Neural-network predictions for materials that may not exist.

Formula	Space group	Case	Method	Remark	Result
MgCrVO4	Imma	-	ML-r²SCAN+U	without LO-TO splitting	highest Γ-point phonon frequency 672 1/cm
Sn2MnO6	Pbcn	-	ML-r²SCAN	-	total (electronic + ionic) dielectric constant 15.0
interface between W(110) and ZrO2(100) (polar orthorhombic hafnia structure)	-	-	ML-r²SCAN+rVV10	this method failed a lab check	ideal work of separation (W_sep) 2.25 J m⁻²
PbLaS	P4/nmm	-	ML-r²SCAN+rVV10	-	modulus of elasticity in shear 32.7 GPa
CaTi(AsO4)2·4H2O	P-1	-	ML-r²SCAN	-	K0 46.5 GPa
Al(111)/GaS monolayer junction	-	-	ML-r²SCAN+rVV10	-	unrelaxed separation energy per unit area 0.30 J m⁻²
(001) Ca2SnO4 surface	P42/ncm	-	ML-r²SCAN	-	ionization potential 4.96 eV
HfZrSb2As2O14	P-1	neutral O vacancy, O-rich	ML-r²SCAN	-	formation energy 2.42 eV